Surrogate-model predictions

- Im-3m W(110)/Pm-3m TiIr3(100) junction: ML-predicted r²SCAN+rVV10 work of interfacial separation 6.29 J/m^2
- Fm-3m CaF2(111)/I4/mmm K2MgH4(001) junction: ML-predicted r²SCAN+rVV10 work of interfacial separation 0.25 J/m^2
- Pm-3m HfIr3(100)/Pca21 PtGeSe(010) junction: ML-predicted r²SCAN+rVV10 (remark: this method failed a lab check: work of separation) work of interfacial separation 2.71 J/m^2
- Pm-3m TbMg(110)/R-3m Ti5Al2C3(0001) junction: ML-predicted r²SCAN+rVV10 work of interfacial separation 2.69 J/m^2
- C2/m Nb2Se(100)/Pm-3m ScAl3(110) junction: ML-predicted r²SCAN+rVV10 work of interfacial separation 1.79 J/m^2
- Pm-3m Cu3Au(110)/Pm-3m ErMg(110) junction: ML-predicted r²SCAN+rVV10 work of interfacial separation 3.27 J/m^2
- Fddd TiGe2(111)/Pnnm Bi2O2S(110) junction: ML-predicted r²SCAN+rVV10 (remark: this method failed a lab check: work of separation) work of interfacial separation 0.62 J/m^2
- Fm-3m Cs2SnCl6(110) on Cmcm Gd3NbO7(100): ML-predicted r²SCAN+rVV10 work of interfacial separation 0.75 J/m^2
- Pnnm InS(010)/R-3m NaErS2(10-11) junction: ML-predicted r²SCAN+rVV10 work of interfacial separation 0.78 J/m^2
- P3121 IrGe4(0001)/P6/mmm YSi2(10-11) junction: ML-predicted r²SCAN+rVV10 work of interfacial separation 2.01 J/m^2
- Nb(110) on AlPO4(10−12) (berlinite type): ML-predicted r²SCAN+rVV10 (remark: this method failed a lab check: a work of adhesion's change between two substrates) work of separation (WoS) 1.97 J/m^2
- Fm-3m ZrN(100)/Fm-3m Mg2Si(111) junction: ML-predicted r²SCAN+rVV10 (remark: this method failed a lab check: work of separation) work of interfacial separation 1.11 J/m^2
- Fd-3m HfW2(110) on F-43m GaP(110): ML-predicted r²SCAN+rVV10 (remark: this method failed a lab check: work of separation) work of interfacial separation 3.66 J/m^2
- Pmmn Cu3Sn(001)/Pm-3m Mg3NF3(100) junction: ML-predicted r²SCAN+rVV10 (remark: this method failed a lab check: work of separation) work of interfacial separation 0.92 J/m^2
- P63/mmc Ti(0001)/P-3m1 MgBr2(0001) junction: ML-predicted r²SCAN+rVV10 (remark: this method failed a lab check: work of separation) work of interfacial separation 0.28 J/m^2
- Fm-3m Co2FeAl(110) on Fm-3m CaO(100): ML-predicted r²SCAN+rVV10 (remark: this method failed a lab check: work of separation) work of interfacial separation 0.8 J/m^2
- Pnma Ni2Si(100) on I-42d CuBSe2(110): ML-predicted r²SCAN+rVV10 (remark: this method failed a lab check: work of separation) work of interfacial separation 1.47 J/m^2
- P63/mmc Zn(0001) on Cmcm ZrTe5(010): ML-predicted r²SCAN+rVV10 work of interfacial separation 0.3 J/m^2
- Fd-3m YNi2(100) on P63/mmc Ta2GaC(0001): ML-predicted r²SCAN+rVV10 work of interfacial separation 4.17 J/m^2
- Pa-3 CuS2(110)/Pm-3m ScPd3(100) junction: ML-predicted r²SCAN+rVV10 work of interfacial separation 3.14 J/m^2
- P63/mcm Hf5Al3N(0001) on R-3m TlBiS2(0001): ML-predicted r²SCAN+rVV10 (remark: this method failed a lab check: work of separation) work of interfacial separation 1.97 J/m^2
- Fm-3m YH2(111) on Fm-3m Cu(110): ML-predicted r²SCAN+rVV10 work of interfacial separation 1.91 J/m^2
- C2/m Sr2Ru3O10(100) on F-43m GaN(111)A: ML-predicted r²SCAN+rVV10 (remark: this method failed a lab check: work of separation) work of interfacial separation 2.03 J/m^2
- Cmmm Ta5B6(010)/Cmcm TaB(010) junction: ML-predicted r²SCAN+rVV10 work of interfacial separation 7.93 J/m^2
- Os(0001) on YF3(010) (β-YF3 type): ML-predicted r²SCAN+rVV10 (remark: this method failed a lab check: a work of adhesion's change between two substrates) work of separation (WoS) 0.44 J/m^2
- Ca(111) on Sr-terminated SrMoO3(001) (cubic perovskite type): ML-predicted r²SCAN+rVV10 (remark: this method has passed no lab check, and failed one on pairs that react) work of separation (WoS) 1.09 J/m^2
- P6/mmm LaZn5(10-10)/Fmmm Cs2P3(001) junction: ML-predicted r²SCAN+rVV10 (remark: this method failed a lab check: work of separation) work of interfacial separation 0.3 J/m^2
- Pnnm OsP2(101)/P63/mmc AgAlO2(10-10) junction: ML-predicted r²SCAN+rVV10 work of interfacial separation 1.24 J/m^2
- Pt(001) on Ta-terminated TaN(0001) (ε-TaN structure): ML-predicted r²SCAN+rVV10 (remark: this method has passed no lab check, and failed one on pairs that react) work of separation (WoS) 6.44 J/m^2
- P-6m2 NbN(10-10)/Pm-3n Nb3Pt(110) junction: ML-predicted r²SCAN+rVV10 work of interfacial separation 4.21 J/m^2
- Fm-3m LaS(100)/R-3m RbDyO2(10-11) junction: ML-predicted r²SCAN+rVV10 (remark: this method failed a lab check: work of separation) work of interfacial separation 0.86 J/m^2
- Pm-3m YPt3(111)/P-3m1 Co2AlSi2(0001) junction: ML-predicted r²SCAN+rVV10 work of interfacial separation 3.31 J/m^2